Properties predicted by machine learning for materials that may not exist (not calculations)

Dy2PdGeO6(20-1) slab (space group P2_1/m, No. 11); ML-r2SCAN; tensile surface stress averaged over directions: 2.01 N/m
actinium oxyfluoride(0001) slab (space group R-3m, No. 166); ML-r2SCAN; tensile surface stress averaged over directions: 1.77 N/m
Sc3Si4Bi3(11-20) slab (space group P-62m, No. 189); ML-r2SCAN+rVV10; tensile surface stress averaged over directions: 1.30 N/m
NaLi4In4F15(01-1) slab (space group P-1, No. 2); ML-r2SCAN; tensile surface stress averaged over directions: 0.37 N/m
ZnTeO4(105) slab (space group I4/mmm, No. 139); ML-r2SCAN; tensile surface stress averaged over directions: 0.79 N/m
Rb3NaPb4(110) slab (space group Cmcm, No. 63); ML-r2SCAN; tensile surface stress averaged over directions: 0.10 N/m
BaLaO3 (space group C2/m), (20-1) surface; ML-r2SCAN; tensile surface stress averaged over directions: 0.80 N/m
CuSn2SeS3(0001) slab (space group R-3m, No. 166); ML-r2SCAN+rVV10; tensile surface stress averaged over directions: 0.14 N/m
dicobalt germanide(013) slab (space group Pnma, No. 62); ML-r2SCAN; tensile surface stress averaged over directions: 2.99 N/m
CsVO3 (space group Pbcm), (100) surface; ML-r2SCAN; tensile surface stress averaged over directions: 0.01 N/m
Ca3Ni2Zn7(0001) slab (space group R-3m, No. 166); ML-r2SCAN; tensile surface stress averaged over directions: 1.36 N/m
iron arsenide(101) slab (space group Pnma, No. 62); ML-r2SCAN; tensile surface stress averaged over directions: 0.93 N/m